Surrogate-model predictions

formula & functional & remark & work of separation [J/m²] \\
\hline
hexagonal BeO(0001)A with a cubic TiIr$_3$(111) overlayer & ML-r²SCAN+rVV10 & this method failed a lab check: work of separation & 1.74 \\
Fd-3m Ge(100) on R-3m RbNdS2(10-11) & ML-r²SCAN+rVV10 & - & 0.74 \\
I4/mmm Pt2Si(112) on R-3c AlF3(10-14) & ML-r²SCAN+rVV10 & this method failed a lab check: work of separation & 0.33 \\
Cmcm CaTi2O4(001) on I4/mmm Bi2O2Se(101) & ML-r²SCAN+rVV10 & this method failed a lab check: work of separation & 1.64 \\
cubic Laves phase ZrW$_2$(110) with a cubic LaRu$_2$(110) overlayer & ML-r²SCAN+rVV10 & - & 5.56 \\
cubic ZnSe(111)A with a rhombohedral Ba$_2$NF(01$\bar{1}$2) overlayer & ML-r²SCAN+rVV10 & - & 0.57 \\
MoN(10$\bar{1}$1) (δ-MoN structure)–Sr(001) interface & ML-r²SCAN+rVV10 & this method has passed no lab check, and failed one on pairs that react & 1.92 \\
orthorhombic As$_2$O$_5$(110) with a hexagonal TaSi$_2$(0001) overlayer & ML-r²SCAN+rVV10 & this method failed a lab check: work of separation & 2.96 \\
R-3m Y2C(0001) on Fddd RuGa2(001) & ML-r²SCAN+rVV10 & this method failed a lab check: work of separation & 3.07 \\
monoclinic Sr$_2$Ru$_3$O$_{10}$(10$\bar{1}$) with a cubic Ir(100) overlayer & ML-r²SCAN+rVV10 & - & 3.45 \\
orthorhombic TiGe$_2$(010) with a fcc Cu(111) overlayer & ML-r²SCAN+rVV10 & - & 2.56 \\
orthorhombic BaBr$_2$(001) with a fcc Cu(100) overlayer & ML-r²SCAN+rVV10 & this method failed a lab check: work of separation & 0.61 \\
α-MoGe$_2$(001) with a WC-type MoP(10$\bar{1}$1) overlayer & ML-r²SCAN+rVV10 & - & 3.51 \\
tetragonal YSi$_2$(001) with an α-Al(110) overlayer & ML-r²SCAN+rVV10 & - & 1.91 \\
Fm-3m Pt(100) on P6222 NbGe2(10-10) & ML-r²SCAN+rVV10 & - & 4.46 \\
monoclinic SrSiO$_3$(10$\bar{1}$) with a pyrochlore Bi$_2$Ru$_2$O$_7$(111) overlayer & ML-r²SCAN+rVV10 & this method failed a lab check: work of separation & 1.1 \\
Fm-3m Al(111) on I-42d CuGaSe2(101) & ML-r²SCAN+rVV10 & this method failed a lab check: work of separation & 0.9 \\
pyrite-type PdAs$_2$(100) with an antiperovskite Ti$_3$InN(100) overlayer & ML-r²SCAN+rVV10 & - & 3.05 \\
face-centered cubic Ni(111) with a hexagonal La(0001) overlayer & ML-r²SCAN+rVV10 & - & 3.55 \\
trigonal La$_2$O$_3$(0001) with a tetragonal Na$_2$HgO$_2$(001) overlayer & ML-r²SCAN+rVV10 & - & 0.62 \\
P-3m1 Pr2O2Se(0001) on Pnma GdGaO3(110) & ML-r²SCAN+rVV10 & - & 1.47 \\
Pnma CaZrO3(010) on Fm-3m Li2S(110) & ML-r²SCAN+rVV10 & - & 1.22 \\
rhombohedral Ni$_3$C(01$\bar{1}$2) with an AuCu3-type TmIn$_3$(110) overlayer & ML-r²SCAN+rVV10 & - & 3.49 \\
Pmmn Ag3Sn(001) on Fm-3m PtSn2(111) & ML-r²SCAN+rVV10 & - & 1.18 \\